Estimates, from a fitted model

Columns: ML-estimated lattice constant c [ångströms]; ML-estimated T_m [K]
hexagonal YAl0.1Ga1.9 (P6/mmm): 4.506, 1600
rhombohedral SnBiYTe4 (R-3m): 37.67, 1100
trigonal Rb2RhC1.2N0.8 (P-3m1): 6.34, 1000
hexagonal YbRh3C3 (P6_3/mmc): 7.17, 1600
tetragonal Sc0.07Ta0.93Al3 (I4/mmm): 10.77, 1900
tetragonal SbI3F2 (I4): 8.93, 440
hexagonal Nd4MnTe6O (P6_3mc): 7.60, 1600
NdCd2O4 (I4/mmm): 13.09, 1700
SrSi4O6 (P-6m2): 7.90, 1500
tetragonal Mn2Te8I (I422): 9.26, 870
tetragonal SrFAg0.4Bi1.6Se3 (P4/nmm): 18.92, 1100
hexagonal AgPtO2 (P6_322): 15.11, 1400
MgNi5P (P4/mmm): 6.22, 1400
tetragonal CsFe2Bi2 (I4/mmm): 13.84, 1100
Al0.6Er0.4VO4 (I41/amd): 6.67, 1700
tetragonal LiCuCoI6 (P4_2/mnm): 10.28, 650
tetragonal Cs(NiS)2 (I4/mmm): 14.36, 1300
hexagonal Mn3.4Sn0.6 (P6_3/mmc): 5.14, 1300
LaGaPt (I41md): 7.14, 1600
tetragonal Gd6Al21Co7 (P4/mbm): 5.76, 1500
tetragonal Ba3Tb2O5H2 (I4/mmm): 17.54, 1800
rhombohedral Ag0.928Na1.242Tl0.828YCl6 (R-3): 19.30, 740
tetragonal SrNd2ZnO5 (I4/mcm): 10.98, 2000
SrV2As2 (I4/mmm): 14.91, 1900
rhombohedral Cu3Ni(OH)6I2 (R-3m): 13.07, 820
rhombohedral P0.92As0.08 (R-3m): 13.15, 840
hexagonal NaGd3F10 (P6_3mc): 9.84, 1300
tetragonal GdNiAsSe (P4/nmm): 8.83, 1500
hexagonal CsGa3Te2O6F6 (P6_3mc): 10.16, 1100
tetragonal Nd2CdSi2 (P4/mbm): 4.476, 1700
tetragonal EuMg4C3 (P4/mmm): 7.36, 1600
SrSnF6 (R-3m): 7.85, 1100